Machine-learning estimates for real and hypothetical materials

Formula & Symmetry & System & Method & Remark & Result \\
\hline
trigonal CaSb2O6 & P-31m & H at an interstitial site (H_i), under the most favorable growth conditions for the defect & ML-r2SCAN with HSE06 band edges & further charges may be stable & defect formation energy at mid-gap -0.05 eV \\
Ti3Zr7O20 & Cmmm & Zr vacancy, in the growth that favours it most & ML-r2SCAN with HSE06 band edges & further charges may be stable & defect formation energy at mid-gap 3.44 eV \\
Ba7Zr(BO3)6 & R-3 & P on O's site, in the growth that favours it most & ML-r2SCAN with HSE06 band edges & further charges may be stable & defect formation energy at mid-gap 2.88 eV \\
cubic Cs3AuSe2 & I4132 & Au self-interstitial (Au_i), under the most favorable growth conditions for the defect & ML-r2SCAN with HSE06 band edges & further charges may be stable & defect formation energy at mid-gap 1.10 eV \\
Y2SiO5 & C2/c & P on Si's site & an ML model of the study of a defect (r2SCAN, against HSE06's band edges) & further charges may be stable & ΔEf of the defect at midgap under optimal growth conditions for its formation -0.64 eV \\
orthorhombic GeO2 & Pbcn & Cl-for-O substitution (Cl_O), under the most favorable growth conditions for the defect & ML-r2SCAN with HSE06 band edges & further charges may be stable & defect formation energy at mid-gap 2.77 eV \\
Be3SeS2 & Cmc21 & F on S's site & an ML model of the study of a defect (r2SCAN, against HSE06's band edges, with one trapped carrier's self-interaction removed) & further charges may be stable & ΔEf of the defect at midgap under optimal growth conditions for its formation 1.69 eV \\
tetragonal LiMgSb & P4/nmm & H at an interstitial site (H_i), under the most favorable growth conditions for the defect & ML-r2SCAN+rVV10 with HSE06 band edges & further charges may be stable & defect formation energy at mid-gap 1.67 eV \\